Fe₂₄O₂₇Se₈Ti₄Yb (P1, No. 1) by ML-r2SCAN+U and HSE06 -> ionic contribution to the dielectric constant 10.5
Ag₇Mn (Fm3̄m, No. 225) by ML-r2SCAN meta-GGA -> Im ε_inter at ħω = 0.5 eV 96
Co₃CsS₂Sn (P6̄2c, No. 190) by ML-r2SCAN meta-GGA -> vibrational free energy at 50 K 33.3 meV/atom
CoMg₅Rh₂ (Pbam, No. 55) by ML-r2SCAN meta-GGA -> binding energy per atom relative to free atoms (SOC included) 3.20 eV/atom